# Values estimated by a neural network (not calculations)

When C16H13FO3S (P-1) is calculated with ML-r2SCAN+rVV10, the mh is 11 m₀.

When GaPdF6 (R-3) is calculated with ML-r2SCAN+U, the mh is 9 m₀.

We ran ML-r2SCAN+U on MgZnNi3O8 (R-3m) and found that its mh is 3.1 m₀.

When Cs4OI2 (Cmme) is calculated with ML-r²SCAN, the mh is 6 m₀.

When KAgZrCl6 (P-31c) is calculated with ML-r2SCAN+rVV10, the mh is 19 m₀.

We ran ML-r2SCAN+rVV10 on Zn2SiGe(OH)12 (P-3) and found that its mh is 6 m₀.

We ran ML-r2SCAN+rVV10 on Rb2CdGeSe4 (I-42m) and found that its mh is 1.3 m₀.

When (ClH4)2TeO3·H2O (Pnma) is calculated with ML-r2SCAN+rVV10, the mh is 6 m₀.

We ran ML-r2SCAN+rVV10 on Ba8Sr8Mg7ZnTe24 (R-3) and found that its mh is 1.4 m₀.

When C20H16Br2CrN8O8 (P-1) is calculated with ML-r2SCAN+rVV10, the mh is 14 m₀.

We ran ML-r2SCAN+U on Mg2Co3O8 (P-1) and found that its mh is 4 m₀.

We ran ML-r²SCAN on Fr2ThBi2Sb2F18 (P-62m) and found that its mh is 9 m₀.

When BaCuO2 (barium cuprate) (Cmcm) is calculated with ML-r2SCAN+U, the mh is 2.0 m₀.

When TbInSiO5 (C2/c) is calculated with ML-r2SCAN+rVV10, the mh is 2.9 m₀.

When Na10Y3Bi2F25 (Cmcm) is calculated with ML-r²SCAN, the mh is 7 m₀.

We ran ML-r²SCAN on Dy2O3 (Pnma) and found that its mh is 2.4 m₀.